A fitted model's guesses for real and hypothetical materials (not simulated directly):

## LaScO3 (lanthanum scandium oxide) (No. 194), neutral scandium vacancy (VSc), Sc-rich conditions
ML-r²SCAN results
E_f: 13.2 eV

## 4H-SiC channel with an a-Nb0.8Zr0.2O1.75N0.44 dielectric
ML-r2SCAN with hybrid band edges results
remark: a learned potential made the glass; this method failed a lab check
electron barrier height: -0.6 eV

## Pt2Fe6Ga3K (No. 139)
ML-r²SCAN results
bulk resistivity at room temperature: 30 μΩ-cm

## TcSr4O6 (No. 167)
ML-r2SCAN, quasi-harmonic to first order results
r²SCAN orientation-averaged coefficient of linear thermal expansion at 300 K: 12 ppm/°C

## amorphous Sc35In30Lu24Hf11 oxide
ML-r2SCAN+rVV10 results
remark: a learned potential made the glass
formation energy per atom: -3.2 eV per atom

## Rb5V3O10 (P-6)
ML-r2SCAN+U results
bulk elastic modulus: 28 GPa

## Ta2O5-BaO glass (37.4 mol% BaO, balance Ta2O5)
ML-r2SCAN+rVV10 results
remark: a learned potential made the glass
E: 72 GPa

## crystalline TaTiN2 on top of a-Al2O3
ML-r²SCAN results
remark: a learned potential made the glass; this method failed a lab check
effective work function: 5.0 eV

## Y2Si2O7 (YDS) (No. 14), lanthanum at the yttrium position (LaY)
ML-HSE06 results
remark: further charges may be stable
acceptor level (-/0) above E_v: 6.3 eV

## 1L WS2 channel with an a-Al0.5Ta0.5O1.71N0.19 dielectric
ML-r2SCAN with hybrid band edges results
remark: a learned potential made the glass; this method failed a lab check
electron barrier height: 1.0 eV

## AlIn2SbS6 (No. 15)
ML-r2SCAN+rVV10 results
electron effective mass m*: 0.7 m0

## LaSF (001) [P4/nmm]/Cu (100) [Fm-3m], lattice match 2
ML-r2SCAN+rVV10 results
remark: this method failed a lab check
interface separation energy: 1.4 J/m^2

## 1L GaS/NiSi2 (110)
ML-r2SCAN+rVV10 results
unrelaxed work of adhesion: 0.3 J/m^2

## Zn2Mg (No. 191)
ML-r²SCAN results
bulk resistivity at room temperature: 8 μΩ-cm

## NpSrKO4 (No. 107)
ML-r²SCAN results
shear modulus μ: 39 GPa

## HfO2-Al2O3-ZrO2 glass (35.7 mol% ZrO2 and 19 mol% Al2O3, balance HfO2)
ML-r2SCAN+rVV10 results
remark: a learned potential made the glass
formation energy per atom: -3.6 eV per atom

## Si channel with an a-Zr0.8La0.2O1.38N0.35 dielectric
ML-r2SCAN with hybrid band edges results
remark: a learned potential made the glass; this method failed a lab check
electron barrier height: 1.0 eV

## Rh2NiYSi2 (No. 74)
ML-r²SCAN results
bare plasma frequency ω_pl: 3.4 eV

## Pb2Si3O8 (No. 12), lead interstitial migration, ion charge: 2, path: the easiest
ML-r2SCAN+rVV10 on a learned potential's paths results
migration energy ΔE_m: 0.5 eV

## ZnCd3Hg7Te11 (C2), at 300 K
ML-r²SCAN results
lattice thermal conductivity without isotope scattering: 0.5 W/m-K

## Pm-3m Cu3Au(110) on P-4m2 InGaAs2(100) [zincblende (110)]
ML-r2SCAN+rVV10 results
remark: this method failed a lab check
interface separation energy: 1.8 J/m^2

## Ti2SrBa2O7 (101) (No. 129)
ML-r²SCAN results
ionization energy: 4.5 eV

## Te77As14Zr9 glass
ML-r2SCAN with HSE06's shift results
remark: a learned potential made the glass; this method failed a lab check
estimated Tauc band gap: 0.7 eV

## MgV2O6 (magnesium metavanadate) (No. 60), nitrogen at the oxygen position (N_O), growth conditions giving the lowest defect formation energy
ML-r2SCAN with HSE06 band edges results
remark: further charges may be stable
defect formation energy at mid-gap: 3.9 eV